Estimated by a model fitted to DFT

rhombohedral nickel carbide (01-12) with an orthorhombic diniobium carbide (100) overlayer by surrogate r²SCAN+rVV10 => work of separation (WoS) 4.52 J/m^2
Fm-3m Cs2PtCl6(111) on Pmn21 Ag3PS4(100) by surrogate r²SCAN+rVV10 => work of separation (WoS) 0.28 J/m^2
Pm-3m ScPt3(100) on Pnma NdRhO3(001) by surrogate r²SCAN+rVV10 (remark: this method failed a lab check: work of separation) => work of separation (WoS) 3.04 J/m^2
hexagonal tantalum diboride (10-12) with a cubic TaIr3 (100) overlayer by surrogate r²SCAN+rVV10 => work of separation (WoS) 5.17 J/m^2
monoclinic indium tantalate (110) with a hexagonal magnesium (10-10) overlayer by surrogate r²SCAN+rVV10 (remark: this method failed a lab check: work of separation) => work of separation (WoS) 2.1 J/m^2
P63/mmc Na3P(0001) on R-3m Bi2Se3(0001) by surrogate r²SCAN+rVV10 => work of separation (WoS) 0.48 J/m^2
cubic TmIn3 (100) with a tetragonal diiron boride (001) overlayer by surrogate r²SCAN+rVV10 => work of separation (WoS) 3.05 J/m^2
orthorhombic Nb2B3 (010) with a hexagonal tungsten diboride (0001) overlayer by surrogate r²SCAN+rVV10 => work of separation (WoS) 4.85 J/m^2
cubic lanthanum tristannide (110) with a cubic rhodium (111) overlayer by surrogate r²SCAN+rVV10 => work of separation (WoS) 3.15 J/m^2
hexagonal titanium (0001) with a cubic LiGa (110) overlayer by surrogate r²SCAN+rVV10 => work of separation (WoS) 2.79 J/m^2
tetragonal magnesium tantalate (100) with a cubic lanthanum bismuthide (100) overlayer by surrogate r²SCAN+rVV10 (remark: this method failed a lab check: work of separation) => work of separation (WoS) 1.06 J/m^2
rhombohedral bismuth triiodide (0001) with a cubic TiRe (111) overlayer by surrogate r²SCAN+rVV10 (remark: this method failed a lab check: work of separation) => work of separation (WoS) 1.55 J/m^2
iridium (001)/osmium dioxide (110) stack by surrogate r²SCAN+rVV10 (remark: this method has passed no lab check, and failed one on pairs that react) => interfacial cleavage energy 2.74 J/m^2
Fm-3m Co2FeAl(110) on P-6m2 TaN(10-10) by surrogate r²SCAN+rVV10 => work of separation (WoS) 2.61 J/m^2
orthorhombic silver metasilicate (011) with a tetragonal InGaSb2 (100) [zincblende (110)] overlayer by surrogate r²SCAN+rVV10 => work of separation (WoS) 1.57 J/m^2
rhombohedral RbSmS2 (10-14) with an orthorhombic nickel monosilicide (111) overlayer by surrogate r²SCAN+rVV10 (remark: this method failed a lab check: work of separation) => work of separation (WoS) 1.22 J/m^2
zinc (0001)/sodium oxide (110) stack by surrogate r²SCAN+rVV10 (remark: this method failed a lab check: a work of adhesion's change between two substrates) => interfacial cleavage energy 1.12 J/m^2
cubic germanium telluride (110) with a tetragonal zinc tin arsenide (110) overlayer by surrogate r²SCAN+rVV10 => work of separation (WoS) 0.79 J/m^2
AgMg(110) on LaAlO3(10−10) (rhombohedral perovskite structure) by surrogate r²SCAN+rVV10 (remark: this method failed a lab check: a work of adhesion's change between two substrates) => interfacial cleavage energy 0.94 J/m^2
I-42d MgSiAs2(100) on 4H SiC(10-10) by surrogate r²SCAN+rVV10 => work of separation (WoS) 2.37 J/m^2
titanium dioxide (101) (I41/amd) with a cubic potassium sulfide (110) overlayer by surrogate r²SCAN+rVV10 => work of separation (WoS) 0.75 J/m^2
cubic zinc rhodium oxide (110) with a cubic zinc diselenide (110) overlayer by surrogate r²SCAN+rVV10 => work of separation (WoS) 2.15 J/m^2
hexagonal Pt2B (0001) with a cubic TiRe (110) overlayer by surrogate r²SCAN+rVV10 => work of separation (WoS) 5.31 J/m^2
cubic platinum (100) with a cubic iridium (100) overlayer by surrogate r²SCAN+rVV10 => work of separation (WoS) 6.04 J/m^2
strontium (111)/nickel disilicide (110) stack by surrogate r²SCAN+rVV10 (remark: this method has passed no lab check, and failed one on pairs that react) => interfacial cleavage energy 2.07 J/m^2
rhombohedral Ca2AsI (0001) with an orthorhombic titanium monosilicide (001) overlayer by surrogate r²SCAN+rVV10 (remark: this method failed a lab check: work of separation) => work of separation (WoS) 0.43 J/m^2
monoclinic XeF3 (10-1) with a hexagonal niobium nitride (10-10) overlayer by surrogate r²SCAN+rVV10 (remark: this method failed a lab check: work of separation) => work of separation (WoS) 1.63 J/m^2
orthorhombic disilicon dinitride oxide (010) with a rhombohedral gallium borate (10-14) overlayer by surrogate r²SCAN+rVV10 => work of separation (WoS) 1.2 J/m^2
Ag(111) on PtSi(210) (MnP structure) by surrogate r²SCAN+rVV10 (remark: this method has passed no lab check, and failed one on pairs that react) => interfacial cleavage energy 1.96 J/m^2
cerium (111)/yttrium fluoride (010) stack by surrogate r²SCAN+rVV10 (remark: this method failed a lab check: a work of adhesion's change between two substrates) => interfacial cleavage energy 0.74 J/m^2
orthorhombic zirconium disilicide (021) with a cubic thorium mononitride (100) overlayer by surrogate r²SCAN+rVV10 => work of separation (WoS) 2.01 J/m^2
rhombohedral calcium cyanamide (01-12) with a tetragonal Cr5B3 (101) overlayer by surrogate r²SCAN+rVV10 (remark: this method failed a lab check: work of separation) => work of separation (WoS) 1.4 J/m^2